In place of calculations or measurements, all entries below give a machine-learned model's estimate of what the named method would yield. Some random noise has been added.

Result for the Nb/Si(001) interface with one Al atom in an interstitial position (remark: an idealized interface), ML-estimated r2SCAN level, solute segregation energy (energy with the dopant at its preferred interface site less that with it in the semiconductor): about -2.7 eV.
Q: What is the ML-estimated r2SCAN interface segregation energy for C occupying one Ge site at an interface site in the TiSi2/Ge(001) stack (remark: an idealized interface)? A: -1.73 eV.
Checked the ML-estimated r2SCAN interfacial segregation energy for a substitutional B atom in the interfacial region of Ca5Ge3/SiGe(110) (remark: an idealized interface) and got -0.21 eV.
Using ML-estimated r2SCAN, we find that the interface segregation energy (referenced to the dopant inside the semiconductor, negative if the best interface site attracts it) for the CoSi (FeSi type)/Si(110) heterointerface hosting the Cr interstitial (remark: an idealized interface) is about -2.24 eV.
In ML-estimated r2SCAN, the best-site segregation energy (interface minus semiconductor interior) associated with Mg on the Si sublattice at the interface of Si(110) with an overlayer of Ga (α-gallium) (remark: an idealized interface) is -1.8 eV.
For a system consisting of In on the Si sublattice in the interfacial region of Ta3Sn/Si(110) (remark: an idealized interface), the ML-estimated r2SCAN segregation energy (minimum dopant energy over interface sites minus its energy within the semiconductor) is -1.9 eV.
The ML-estimated r2SCAN number for the bulk-to-interface segregation energy of interstitial Fe at the interface of Ti5Ge3 on SiGe(110) (remark: an idealized interface) is -2.1 eV.
Turning to an extra Ag atom between lattice sites located at the SiGe(110)/ScSi (CrB type) boundary (remark: an idealized interface), the ML-estimated r2SCAN interfacial dopant segregation energy amounts to about -2.61 eV.
